Estimates, from a fitted model

Each compound, then its ML-estimated formation enthalpy [eV/atom]
Ag2SnCl6 is -0.94
CsTaO3 is -2.87
NdSeI (Pnma) is -1.97
FBr is -0.58
Sm2Ti2AlInO10 is -3.27
K9Ca2CdAs5 is -0.65
SBa5O8 (P21/c) is -2.85
SiB2O5 is -2.87
SmTiAg4 is -0.18
CeOF is -4.15
LuBr3 is -2.12
ZrCu3Ni3Sb7 is -0.31
Rb4Y3Zr2Cl21 is -2.39
NiAl3 is -0.41
Eu3S4Cl is -2.26
BaNbFe4 is 0.07